Please note that all values here are machine-learned estimates of the indicated method's results, not actual calculations or measurements. Some random noise has been added.

The ML-r2SCAN+rVV10 functional places the film-substrate work of separation (including relaxation, with the impurity remaining on the surface where it is more stable) for the Ag(001)-on-Nb2O5(111) (B-type pentoxide structure) interface carrying B at an areal density of 10.9 nm^-2 (remark: this method failed a lab check: a work of adhesion's change between two substrates) at about 1.36 J/m2.
Going by ML-r2SCAN+rVV10, the relaxed work of adhesion for Sb(0001) bonded to Ta-ended ε-Fe2N-type Ta2N(0001) with 6.2 Mn atoms per square nanometre in between (remark: this method has passed no lab check, and failed one on pairs that react) should be about 3.2 J/m².
For Mo(110) on Ru-ended RuSi(111) (caesium chloride structure) with H at 0.38 monolayer coverage where the two meet (remark: not checked against measurements), the relaxed work of adhesion at the ML-r2SCAN level of theory is 3.27 J/m².
The predicted film-substrate work of separation (including relaxation, with the impurity remaining on the surface where it is more stable) for Co(0001) bonded to Ti-ended Ti5Si3(0001) (Mn5Si3 structure) with 2/3 ML of Cl in between (remark: this method has passed no lab check, and failed one on pairs that react), using ML-r2SCAN+rVV10, is about 1.02 J/m².
For a layer of Ir(001) on a substrate of YVO4(100) (zircon structure) with 10.1 B atoms per square nanometre sandwiched between them (remark: this method failed a lab check: a work of adhesion's change between two substrates), the interfacial work of separation at the ML-r2SCAN+rVV10 level of theory is about 1.2 J/m2.
The ML-r2SCAN+rVV10 data give the relaxed work of separation for an interface holding 3.5 atoms/nm² of Al between Cu(001) and SnO(001) (litharge structure) (remark: this method failed a lab check: a work of adhesion's change between two substrates) as 1.1 J/m2.
